However they are worded, all statements below give machine-learned estimates of the named method's results, not calculations or measurements. Some random noise has been added.

For the Sc (hcp)/Ge (100) heterointerface hosting an extra Pd atom between lattice sites (remark: an idealized interface), the segregation energy (negative when the best interface site is more stable than a site inside the semiconductor) expected from estimated r²SCAN is about -1.7 eV.
In estimated r²SCAN, the solute segregation energy (energy with the dopant at its preferred interface site less that with it in the semiconductor) associated with interstitial F located at the Si (111)/IrGe boundary (remark: an idealized interface) is -1.0 eV.
Modelling an interstitial H atom sitting between the Sc3Si5 (AlB2 type with ordered vacancies) film and the Si (100) surface (remark: an idealized interface) with estimated r²SCAN, one finds that the interface segregation energy (lowest-energy interface site minus semiconductor bulk site) is -1.5 eV.
The segregation energy per atom (most stable interface position minus a position inside the semiconductor) obtained with estimated r²SCAN for one Al atom in an interstitial position at the interface of Si (111) with an overlayer of Ca (fcc) (remark: an idealized interface) is -2.9 eV.
In the estimated r²SCAN description of Bi occupying one Si site at an interface site in the Hf3Si2 (U3Si2 type)/Si (111) stack (remark: an idealized interface), the interfacial dopant segregation energy is about -1.2 eV.
When the a-In0.8Nb0.2O1.7/Si (100) heterointerface hosting the Pt interstitial (remark: an idealized interface; a learned potential made the glass) is treated with estimated r²SCAN, the bulk-to-interface segregation energy is -0.84 eV.
With the estimated r²SCAN functional, the interface segregation energy (lowest-energy interface site minus semiconductor bulk site) for the C interstitial at the Ge (100) face beneath a layer of Sc3Si5 (remark: an idealized interface) works out to -2.2 eV.
As for an extra Li atom between lattice sites where Hf3Si2 (U3Si2 type) meets Si (100) (remark: an idealized interface), the best-site segregation energy with estimated r²SCAN comes out at about -0.7 eV.
For reference, the estimated r²SCAN interfacial segregation energy for the NbGe2/Si (111) heterointerface hosting Bi at a site normally held by Si (remark: an idealized interface) is -1.2 eV.
According to estimated r²SCAN, the segregation energy (final minus initial energy as the dopant leaves the semiconductor interior for the best interface site) for a single Cr interstitial at the interface of Si3Ge (001) with an overlayer of a-Sc2O3 (remark: an idealized interface; a learned potential made the glass) equals -0.5 eV.
The estimated r²SCAN data give the interface segregation energy (referenced to the dopant inside the semiconductor, negative if the best interface site attracts it) for the Pd5B2/Si (111) interface with S substituting for Si (remark: an idealized interface) as about -1.8 eV.
Method: estimated r²SCAN; property: bulk-to-interface transfer energy (dopant energy at the best interface site minus that in the semiconductor); structure: a substitutional Sn atom at an interface site in the Pd3Pb/SiGe (100) stack (remark: an idealized interface); value: -0.56 eV.
